ML-HSE06 with spin–orbit coupling gives In0.25Al0.6875Ga0.0625P/AlP, (110) orientation, at the in-plane lattice constant of GaAs (remark: this method failed a lab check) a hole barrier from the first layer into the second of 0.11 eV. ML-HSE06 with spin–orbit coupling predicts that Ge0.84375Si0.15625/GaAs, (110) orientation, at the in-plane lattice constant of Ge (remark: this method failed a lab check) has an electron barrier from the first layer into the second of 0.02 eV. ML-r²SCAN+rVV10 gives I4/m Hf5Te4(100) on P-3m1 MgO2H2(0001) (remark: this method failed a lab check) a work of separation of 0.18 J/m². ML-RPBE gives the (102) surface plane of SrMgCo2P2 (space group Pmc21, #26) an adsorption energy of Cl by RPBE of -2.20 eV. ML-r²SCAN+rVV10 with HSE06 band edges gives a fluorine atom occupying a selenium lattice site in SrSe (space group Fm-3m, #225) (in the growth that favours it most) (remark: further charges may be stable) a formation energy with Fermi level in mid gap of -0.14 eV. ML-r2SCAN predicts that a dilute Mn dopant in V (space group Im-3m, #229) has a heat of solution from its element of -0.34 eV. ML-r²SCAN+rVV10 gives amorphous Hf-W-Ta-Sr-O (cation ratio Hf:W:Ta:Sr = 41:27:22:10) (remark: a learned potential made the glass) a formation energy of -3.06 eV/atom. ML-r2SCAN gives SiO2 with a Be3Hf metal gate (remark: a learned potential made the glass; this method failed a lab check) an effective work function of 3.84 eV. ML-G0W0 with spin-orbit coupling gives Ca3MnSnTe5 (space group R3m, #160) a predicted band gap of 1.28 eV. ML-r2SCAN predicts that MgTaAl (space group Imma, #74) has a bulk modulus of 115 GPa. ML-r2SCAN gives the (100) surface plane of CeCdV2O8 (space group I-4m2, #119) an ionization energy of 7.71 eV. ML-r2SCAN gives the (001) surface plane of CaPd6Sn6 (space group Immm, #71) an adsorption energy of H by r2SCAN of -0.17 eV. ML-r²SCAN+rVV10 gives amorphous Si87Al13 oxynitride with 45% N (remark: a learned potential made the glass) a formation energy of -2.03 eV/atom. ML-r2SCAN predicts that Ta7TiRu4Pt24 (space group P2/m, #10) has a mean linear thermal expansion at 300 K of 7.7 ppm/K. an ML model of a dielectric-dependent hybrid with spin–orbit coupling predicts that β-Al1.25In0.25Ga0.5O3/β-In0.5Al1.5O3, (−201) orientation, at the in-plane lattice constant of β-AlIn0.25Ga0.75O3 (remark: this method failed a lab check) has an electron barrier from the first layer into the second of 0.24 eV. ML-r2SCAN predicts that Al15Cd2Fe10Cu3O40 (space group F-43m, #216) has a bulk modulus of 199 GPa. ML-r²SCAN+D4 gives the (10-1) surface plane of Hf2Ti2H6O5 (space group P21/m, #11) a work function of 3.92 eV. ML-r²SCAN with HSE06 band edges gives a vacant tin site in MgSnAsP (space group Cc, #9) (remark: further charges may be stable) a transition level above valence band (+1/0) of 0.37 eV. ML-r²SCAN with HSE06's shift gives amorphous Ge48Bi48Si4 oxide (remark: a learned potential made the glass; this method failed a lab check) a predicted Tauc gap of 3.98 eV. ML-r2SCAN gives YCoAs (space group I41md, #109) a bulk modulus of 107 GPa. ML-r2SCAN predicts that ZrO2 with a crystalline AuSn metal gate (remark: a learned potential made the glass) has a unrelaxed work of separation of 0.49 J/m². ML-r²SCAN+rVV10 predicts that the (120) surface of Li2Mg22N7F25 (space group Pmm2) has a surface energy of 1.08 J/m². ML-r²SCAN with HSE06 band edges predicts that H-terminated diamond(110) covered by HfIr3 (remark: this method failed a lab check) has an electron barrier of 4.84 eV. ML-r²SCAN+rVV10 with HSE06 band edges gives the trigonal Li2CeP2(10-11)/orthorhombic Ag2GeS3(100) interface a valence offset (film less substrate) of 0.44 eV. ML-r2SCAN gives the (151) surface plane of GdInSc (space group Cmcm, #63) a work function of 3.45 eV. ML-r²SCAN+rVV10 predicts that amorphous indium-germanium-tellurium (7 at.% In, 26 at.% Ge and 67 at.% Te) (remark: a learned potential made the glass) has a Young's modulus of 22.7 GPa. ML-r2SCAN gives amorphous Rh36Si29Ta24La11 oxide (remark: a learned potential made the glass) a formation energy of -2.67 eV/atom. ML-r2SCAN gives Sr4Ca2ZnSn2Rh9 (space group R-3m) a formation energy of -0.48 eV per atom. ML-r2SCAN predicts that the (0001) surface of Ta3Zn2C2 (space group P63/mmc) has a work function of 4.43 eV. ML-r2SCAN gives a neutral vacant lead site in Pb3O2I2 (space group Pnma, #62) (Pb-rich) a formation energy of 3.86 eV. ML-r²SCAN+rVV10 predicts that amorphous gallium-tantalum-tellurium (45 at.% Ga, 14 at.% Ta and 41 at.% Te) (remark: a learned potential made the glass) has a Young's modulus of 47.2 GPa. ML-r2SCAN predicts that Ba3SrIn2N4 (space group P4mm) has a predicted band gap of 0.00 eV.